| Crystal | Functional | Remark | Valence band offset (film relative to the substrate) [eV] |
|---|---|---|---|
| Ba5Ta4O15 (0001) [P-3m1] covered by AlGaN2 (010) [Pmc2_1] [wurtzite (10-10)] | ML-r2SCAN+rVV10 with HSE06 band edges | - | 1.62 |
| C2/c Nb2O5(100) on R-3m Bi2Te2S(0001) | ML-r2SCAN+rVV10 with HSE06 band edges | - | -3.14 |
| P63/mmc MoTe2(0001) on I-42m Zr3GeO8(101) | ML-r2SCAN+rVV10 with HSE06 band edges | - | 1.96 |
| sodium phosphide (0001) [P6_3/mmc] covered by barium fluoride (111) [Fm-3m] | ML-r2SCAN+rVV10 with HSE06 band edges | - | -5.93 |
| scandium(III) sulfide (001) [Fddd] covered by thallium fluoride (001) [Pbcm] | ML-r2SCAN+rVV10 with HSE06 band edges | - | -1.28 |
| iron diarsenide (101) [Pnnm] covered by sodium chloride (100) [Fm-3m] | ML-r2SCAN+rVV10 with HSE06 band edges | - | -3.07 |
| Fd-3m Si(100) on P-4m2 Ga2AsP(112) [zincblende (110)], fit 3 | ML-r2SCAN+rVV10 with HSE06 band edges | - | 0.11 |
| indium tantalate (010) [P2/c] covered by magnesium germanium arsenide (100) [I-42d] | ML-r2SCAN+rVV10 with HSE06 band edges | - | 3.39 |
| yttrium oxyfluoride (0001) [R-3m] covered by indium fluoride (0001) [R-3c] | ML-r2SCAN+rVV10 with HSE06 band edges | - | -3.36 |
| ScNiSb (110) [F-43m] covered by ScNiBi (110) [F-43m] | ML-r2SCAN+rVV10 with HSE06 band edges | - | 0.16 |
| alumina (100) [C2/m] covered by lanthanum copper oxyselenide (102) [P4/nmm] | ML-r2SCAN+rVV10 with HSE06 band edges | - | 3.18 |
| potassium tetrachloroplatinate (201) [P4/mmm] covered by barium ditelluride (112) [I4/mcm] | ML-r2SCAN+rVV10 with HSE06 band edges | - | 2.47 |
| KTbS2 (10-14) [R-3m] covered by calcium tungstate (001) [I4_1/a] | ML-r2SCAN+rVV10 with HSE06 band edges | 4f levels left out | -2.93 |
| lanthanum oxide (110) [Ia-3] covered by gallium oxide (10-11) [R-3c] | ML-r2SCAN+rVV10 with HSE06 band edges | - | -1.15 |
| germanium (110) [Fd-3m] covered by SrNiF6 (10-10) [R-3m] | ML-r2SCAN+rVV10 with HSE06 band edges | - | -3.49 |
| Bi2OS2 (001) [P4/nmm] covered by sodium octafluoroprotactinate(V) (001) [I4/mmm] | ML-r2SCAN+rVV10 with HSE06 band edges | - | -3.39 |
| dysprosium oxytelluride (103) [I4/mmm] covered by copper indium sulfide (110) [I-42d] | ML-r2SCAN+rVV10 with HSE06 band edges | 4f levels left out | -0.29 |
| tantalum(V) nitride (110) [Cmcm] covered by cadmium bromide (0001) [P6_3mc] [4H polytype] | ML-r2SCAN+rVV10 with HSE06 band edges | - | -2.07 |
| yttrium oxyfluoride (0001) [R-3m] covered by hafnium oxide (111) [Fm-3m] | ML-r2SCAN+rVV10 with HSE06 band edges | - | 0.30 |
| I4/mmm KAgO(101) on P42/mnm TiO2(101) | ML-r2SCAN+rVV10 with HSE06 band edges | - | 1.12 |
| boron (01-12) [R-3m] covered by calcium fluoride (111) [Fm-3m] | ML-r2SCAN+rVV10 with HSE06 band edges | - | -6.11 |
| La4Ti3O12 (10-14) [R-3] covered by gallium selenide (0001) [P-6m2] | ML-r2SCAN+rVV10 with HSE06 band edges | - | 0.89 |
| I-4 ZnAl2Se4(100) on C2/m Ga2O3(100) | ML-r2SCAN+rVV10 with HSE06 band edges | - | 0.42 |
| zinc telluride (110) [F-43m] covered by magnesium dititanate (001) [Cmcm] | ML-r2SCAN+rVV10 with HSE06 band edges | - | -2.64 |